According to ML-r²SCAN+rVV10 with HSE06 band edges, the Be_Al defect in AlZn2CuTe4 (No. 121) (remark: further charges may be stable) has a (0/-) level relative to the valence band maximum of 0.05 eV.

At the ML-DD-RSH-CAM level, the V_O defect in Y3BO6 (yttrium oxyborate) (No. 36) (remark: further charges may be stable) shows a (0/-) level relative to the valence band maximum of 6.61 eV.

According to ML-r²SCAN with HSE06 band edges, the V_P defect in AlMg2Li5P4 (No. 121) (remark: further charges may be stable) has a (0/-) level relative to the valence band maximum of 2.19 eV.

According to ML-DFT-HSE06, the Pb_Bi defect in Bi2Mg2Sr (No. 164) (remark: further charges may be stable) has a (0/-) level relative to the valence band maximum of 0.05 eV.

At the ML-r²SCAN with HSE06 band edges level, the N_Se defect in Zn8Se7S (No. 216) (remark: further charges may be stable) shows a (0/-) level relative to the valence band maximum of 0.09 eV.

According to ML-r²SCAN+rVV10 with HSE06 band edges, the S_In defect in InCuSrS3 (No. 11) (remark: further charges may be stable) has a (0/-) level relative to the valence band maximum of 0.50 eV.

According to ML-r²SCAN with HSE06 band edges, the Li_Ca defect in CaAl2O4 (monocalcium aluminate) (No. 63) (remark: further charges may be stable) has a (0/-) level relative to the valence band maximum of 1.35 eV.

At the ML-DFT-HSE06 level, Cu vacancy in Cu2ZnGeS4 (I-42m) (remark: further charges may be stable) shows a (0/-) level relative to the valence band maximum of 0.08 eV.

According to ML-DFT-HSE06, the P_Se defect in PtGeSe (No. 29) (remark: further charges may be stable) has a (0/-) level relative to the valence band maximum of 0.00 eV.

At the ML-DFT-HSE06 level, V on Cu's site in YCuO2 (R-3m) (remark: further charges may be stable) shows a (0/-) level relative to the valence band maximum of 3.04 eV.

According to ML-DFT-HSE06, the Al_Sn defect in wurtz-kesterite SnCdAg2S4 (remark: further charges may be stable) has a (0/-) level relative to the valence band maximum of 0.08 eV.

At the ML-DFT-r2SCAN level, the H_i defect in WS2 (tungsten disulphide) (No. 194) (remark: further charges may be stable) shows a (0/-) level relative to the valence band maximum of 1.31 eV.

According to ML-r²SCAN+rVV10 with HSE06 band edges, interstitial I in Na2TeI6 (R-3) (remark: further charges may be stable) has a (0/-) level relative to the valence band maximum of 1.51 eV.

According to ML-DD-RSH-CAM, As on S's site in K3ScS3 (C2/m) (remark: further charges may be stable) has a (0/-) level relative to the valence band maximum of 2.87 eV.

At the ML-DD-RSH-CAM level, the C_P defect in Al16As7P2N7 (No. 4) (remark: further charges may be stable) shows a (0/-) level relative to the valence band maximum of 0.20 eV.

At the ML-r²SCAN with HSE06 band edges level, Ni on Cu's site in CuGaO2 (R-3m) (remark: further charges may be stable) shows a (0/-) level relative to the valence band maximum of 2.23 eV.

According to ML-r²SCAN with HSE06 band edges, the Cr_Ga defect in Al3GaN4 (No. 8) (remark: further charges may be stable) has a (0/-) level relative to the valence band maximum of 3.98 eV.

According to ML-r²SCAN+rVV10 with HSE06 band edges, the N_O defect in Ge3TeO2 (No. 156) (remark: further charges may be stable) has a (0/-) level relative to the valence band maximum of 0.03 eV.

According to ML-r²SCAN with HSE06 band edges, N on O's site in RbZn2(HPO4)(PO4) (P-1) (remark: further charges may be stable) has a (0/-) level relative to the valence band maximum of 3.10 eV.

At the ML-DFT-HSE06 level, the S_Mn defect in MnSeS (No. 186) (remark: further charges may be stable) shows a (0/-) level relative to the valence band maximum of 0.55 eV.

According to ML-r²SCAN with HSE06 band edges, the O_F defect in Y4Na5Ge4O16F (No. 82) (remark: further charges may be stable) has a (0/-) level relative to the valence band maximum of 2.04 eV.

According to ML-DFT-HSE06, the V_Ca defect in Mo6CaLi2Se8 (No. 2) (remark: further charges may be stable) has a (0/-) level relative to the valence band maximum of 0.22 eV.

At the ML-DD-RSH-CAM level, Cl on O's site in RaMoO4 (I41/a) (remark: further charges may be stable) shows a (0/-) level relative to the valence band maximum of 6.29 eV.

At the ML-r²SCAN with HSE06 band edges level, the C_As defect in YAsO4 (yttrium arsenate) (No. 141) (remark: further charges may be stable) shows a (0/-) level relative to the valence band maximum of 2.16 eV.